Predictions of a model fitted to DFT for real and hypothetical materials (not first-principles results):

With ML-r²SCAN+rVV10, we obtain for Ag1 Al1 Ba1 [R$\bar{3}$m] a predicted band gap E$_{g}$ of 0.00 eV.
With ML-r2SCAN, we obtain for Al7 Co2 Pd2 Rh4 [Immm] a predicted band gap E$_{g}$ of 0.00 eV.
With ML-r2SCAN, we obtain for Ac1 B4 C21 Th1 Y15 [P3m1] a predicted band gap E$_{g}$ of 0.00 eV.
Calculations on C2 In1 Ta2 [P4/mbm] with ML-PBEsol yield a predicted band gap E$_{g}$ of 0.00 eV.